At room temperature the ML-estimated band gap of Cs2AgBiBr5.57I0.43 is approximately 2.1 electronvolts.
So the ML-estimated forbidden gap of Eu2Sc4Ga2S11 is 1.61 eV.
The ML-estimated fundamental gap of Sb0.02Tm0.98I3 takes the value 3.30 electronvolts.
Product: RbHo0.98Pr0.02O2
ML-estimated band-gap energy: 5.5 eV
The ML-estimated fundamental gap of In0.92Ga0.08S at room temperature is 2.00 electron volts.
NdLiO2 / ML-estimated band gap / 4.74 eV
By comparison, the ML-estimated fundamental gap of Cs8Si5Se8S6 is 3.2 electron volts.
ML-estimated band gap of Mg2SbBr is 2.14 eV at RT.
Zn0.84Ga2Mn0.16Se4: ML-estimated fundamental band gap = 2.48 eV
VAgGeS4 -> ML-estimated bandgap: 1.12 electron volts
The ML-estimated band gap of BaPt2Se3 is close to 1.74 electronvolts.
The ML-estimated band gap of Tb2.88Dy0.12NbO7 is 2.6 eV at ambient temperature.
Table 1. Selected properties of CsK3Sn3Se8. ML-estimated band gap: 2.08 eV
Parameter used for CsCuCl1.2F1.8 — ML-estimated E_g: 2.7 eV
The material of interest, In0.68Ga0.32NO0.052, has an ML-estimated band gap of 1.44 eV.
Ag0.42Bi2Se2.4O0.6 is characterized by an ML-estimated E_g of 0.86 electron volts.